Approximate values: calculated results with some random noise added.

Applied to ZrSSe on SnS (remark: unreliable, as it has next to no gap; this method failed a lab check: barrier for holes), approximate r2SCAN+rVV10 with HSE06 band edges gives the hole barrier from the lower sheet into the upper as 1.23 eV.
The hole barrier from the lower sheet into the upper obtained with approximate r2SCAN+rVV10 with HSE06 band edges for a vertical CdCl2/GaS heterostructure of monolayers (remark: this method failed a lab check: barrier for holes) is 2.2 eV.
With exchange and correlation described by approximate r2SCAN+rVV10 with HSE06 band edges, the hole barrier from the lower sheet into the upper for a vertical LaOBr/AlOCl heterostructure of monolayers (remark: this method failed a lab check: barrier for holes) is -0.72 eV.
Next is Mo0.25W0.75Se2 on WSSe (remark: this method failed a lab check: barrier for holes), where approximate r2SCAN+rVV10 with HSE06 band edges puts the hole barrier from the lower sheet into the upper at 0.35 eV.
The approximate r2SCAN+rVV10 with HSE06 band edges value of the hole barrier from the lower sheet into the upper for a vertical WSSe/MoTe2 heterostructure of monolayers (remark: this method failed a lab check: barrier for holes) is -0.04 eV.
We report the approximate r2SCAN+rVV10 with HSE06 band edges hole barrier from the lower sheet into the upper for PdS2 on InSe (remark: this method failed a lab check: barrier for holes) as about -0.7 eV.
For a system consisting of a vertical SnSe2/SnS heterostructure of monolayers (remark: unreliable, as it has next to no gap; this method failed a lab check: barrier for holes), the approximate r2SCAN+rVV10 with HSE06 band edges hole barrier from the lower sheet into the upper is 1.2 eV.
Approximate r2SCAN+rVV10 with HSE06 band edges predicts the hole barrier from the lower sheet into the upper for a vertical SiH/PdSe2 heterostructure of monolayers (remark: this method failed a lab check: barrier for holes) to be -0.72 eV.
The table lists the approximate r2SCAN+rVV10 with HSE06 band edges hole barrier from the lower sheet into the upper for a vertical BiI3/BiClTe heterostructure of monolayers (remark: this method failed a lab check: barrier for holes) as 0.66 eV.
Approximate r2SCAN+rVV10 with HSE06 band edges puts the hole barrier from the lower sheet into the upper for a vertical YOBr/BiOCl heterostructure of monolayers (remark: this method failed a lab check: barrier for holes) at about 0.1 eV.
This section concerns a vertical HfNCl/TeO2 heterostructure of monolayers (remark: this method failed a lab check: barrier for holes), whose hole barrier from the lower sheet into the upper in approximate r2SCAN+rVV10 with HSE06 band edges is about 1.1 eV.
